Estimated by a model fitted to DFT

Task: estimate the ML-predicted HSE06 result for N hopping between interstitial positions in monoclinic ZrO₂ (q=+5).
Answer: migration barrier 1.54 eV

Task: estimate the ML-estimated HSE06 result for the Mnᵢ-Lu_{Hf} associate in monoclinic HfO₂ in P2₁/c, monoclinic.
Answer: pairing energy for Lu_{Hf}⁻ + Mnᵢ⁴⁺ -> (Lu_{Hf}–Mnᵢ)³⁺ (isolated defects minus complex) 1.17 eV

Task: estimate the ML-predicted HSE06 result for Al on Si's site next to La on Si's site in 4H-SiC in P63mc (remark: shallow levels aren't counted).
Answer: charge-state transition level (0/−) referenced to the VBM 0.86 eV

Q: What does ML-HSE06 give for the Mnᵢ-C_{Ga} associate in wurtzite GaN (remark: shallow levels aren't counted)?
A: The charge-state transition level (4+/3+) referenced to the VBM is 0.31 eV.